All results below come from a machine-learned surrogate that estimates what the named method would give; none is a calculation or measurement. Some random noise has been added.

Estimated binding energy (positive if they attract) (between neutral defects) for the C_N–Li_Ga center in GaN (surrogate DFT-HSE06): 0.68 eV.
For the E$_{bind}$ (neutral defects, positive means attraction) of the complex formed by interstitial B and Bi replacing Si in β-Si$_3$N$_4$ (No. 176), surrogate DFT-HSE06 yields 4.45 eV.
For a system consisting of the complex formed by interstitial vanadium and Be replacing Ge in rutile GeO$_2$, the surrogate DFT-HSE06 binding energy (positive if they attract) (between neutral defects) is 6.95 eV.
The predicted complex binding energy (energy released on pairing) for neutral pair from neutral constituents for the Pt(i)–V(O) center in rutile SnO2 (#136), using surrogate DFT-HSE06, is about 3.1 eV.
The surrogate DFT-HSE06 number for the association energy (neutral pair from neutral constituents, positive means attraction) of the Si–Sc complex (Si_Te–Sc_i) in ZnTe (zinc telluride) is about 2.8 eV.
If surrogate DFT-HSE06 is used for the S-N pair (S_Se–Nᵢ) in 2H-tungsten diselenide (No. 194), the resulting binding energy E_b (neutral defects, positive = bound) is 0.7 eV.
We consider C on Be's site next to Si on Be's site in wurtzite BeO (P63mc), for which the surrogate DFT-HSE06 binding energy (neutral defects, energy released on pairing) is about -0.1 eV.
Note that the surrogate DFT-HSE06 binding energy (positive if they attract) (between neutral defects) for an arsenic–selenium defect pair (As(O)–Se(O)) in cubic In2O3 is 0.4 eV.
According to surrogate DFT-HSE06, the binding energy (neutral defects, > 0 is attractive) for substitutional P on the O site complexed with the C interstitial in m-hafnia equals 1.2 eV.
The surrogate DFT-HSE06 number for the pairing energy (neutral pair from neutral constituents, energy cost of separating the pair) of interstitial Cl next to interstitial Sc in wurtzite GaN (P63mc) is 3.1 eV.
Estimated complex binding energy (energy released on pairing) for neutral defects for a Sn_B-Li_B pair in hexagonal boron nitride (surrogate DFT-HSE06): 4.8 eV.
The value we adopt for the surrogate DFT-HSE06 complex binding energy (> 0 is attractive) for neutral defects of As on Ti's site next to Bi on O's site in tetragonal SrTiO3 (I4/mcm) is about 2.6 eV.
According to surrogate DFT-HSE06, the binding energy for neutral defects (positive means attraction) for a S-for-O substitution paired with the W interstitial (S_O–Wᵢ) in bixbyite In₂O₃ equals about 0.0 eV.
For substitutional manganese on the boron site adjacent to substitutional fluorine on the arsenic site in cubic BAs (F-43m, no. 216), the surrogate DFT-HSE06 E_bind for neutral defects (positive if bound) is 1.20 eV.
For a Co interstitial defect complexed with a Re substitutional on Sn in α-tin monoxide (#129), surrogate DFT-HSE06 gives the binding energy (positive if they attract) (between neutral defects) as 2.1 eV.
Method: surrogate DFT-HSE06; property: binding energy (positive if they attract) (between neutral defects); structure: the carbon–hydrogen complex (C(i)–H(i)) in cubic scandium sesquioxide (Ia-3); value: 3.64 eV.
Checked the surrogate DFT-HSE06 pairing energy (> 0 is attractive) for neutral pair from neutral constituents for a complex of an As substitutional on O and a Nb interstitial defect in anatase (TiO2) and got about 2.8 eV.
[surrogate DFT-HSE06] The association energy for neutral defects (positive if bound) for an interstitial Pt atom adjacent to a native O interstitial (Pt_i–O_i) in rutile O2Sn is 2.05 eV.
